Machine-learning estimates, not calculations

At the ML-estimated HSE06 level, a complex of Al replacing Ga and Y replacing Ga in InGaZnO4 [P2/m] (chemically ordered alloy) (remark: shallow levels aren't counted) shows a (1+/0) donor level above the valence band of 0.11 eV.
According to surrogate HSE06, Mn on Ga's site next to Sr on Ga's site in wurtzite GaN [P63mc] (remark: shallow levels aren't counted) has a (1+/0) donor level above the valence band of 0.85 eV.
At the estimated HSE06 level, a complex of Nb replacing Si and Sc replacing Si in alpha-quartz SiO2 (remark: shallow levels aren't counted) shows a (1-/2-) double acceptor level above the valence band of 6.82 eV.
According to surrogate HSE06, a complex of Al replacing Ti and Si replacing Ti in rutile TiO2 [P42/mnm] (remark: shallow levels aren't counted) has a (1+/1-) transition level above the valence band of 0.48 eV.
At the surrogate HSE06 level, a complex of F replacing O and Mo replacing Hf in m-HfO2 (remark: shallow levels aren't counted) shows a (3+/2+) triple donor level above the valence band of 2.28 eV.
At the estimated HSE06 level, a complex of S replacing P and Sn replacing Ga in GaP (remark: shallow levels aren't counted) shows a (2+/0) transition level above the valence band of 1.79 eV.
At the ML-predicted HSE06 level, a complex of Ca replacing Ge and Cd replacing Ge in rutile GeO2 [P42/mnm] (remark: shallow levels aren't counted) shows a (3-/4-) transition level above the valence band of 2.54 eV.
At the estimated HSE06 level, a complex of Al on a lattice site and N at an interstitial site in Ge (remark: shallow levels aren't counted) shows a (0/1-) acceptor level above the valence band of 0.72 eV.
At the ML-predicted HSE06 level, a complex of Bi on a lattice site and K on a lattice site in Si (remark: shallow levels aren't counted) shows a (0/1-) acceptor level above the valence band of 0.81 eV.
According to estimated HSE06, Al on C's site next to interstitial Cu in C [Fd-3m] (remark: shallow levels aren't counted) has a (1+/0) donor level above the valence band of 0.36 eV.
At the ML-predicted HSE06 level, Nb on In's site next to interstitial C in zinc-blende InP [F-43m] (remark: shallow levels aren't counted) shows a (1+/0) donor level above the valence band of 0.87 eV.
At the ML-predicted HSE06 level, a complex of Nb replacing B and Cr at an interstitial site in h-BN [P63/mmc] (remark: shallow levels aren't counted) shows a (3+/2+) triple donor level above the valence band of 0.61 eV.